InAs (001)–ZrNi interface; ML-r2SCAN with HSE06 band edges (remark: this method failed a lab check); Schottky barrier to the conduction band: -0.45 eV
Si (001)–RhO₂ interface, with Y segregation; ML-r2SCAN with HSE06 band edges (remark: this method failed a lab check); Schottky barrier to the conduction band: 0.52 eV
Si (001)–ZrAs interface; ML-r2SCAN with HSE06 band edges (remark: this method failed a lab check); Schottky barrier to the conduction band: 0.26 eV
Ge (001)–Hf₅Sn₃ interface; ML-r2SCAN with HSE06 band edges (remark: this method failed a lab check); Schottky barrier to the conduction band: 0.55 eV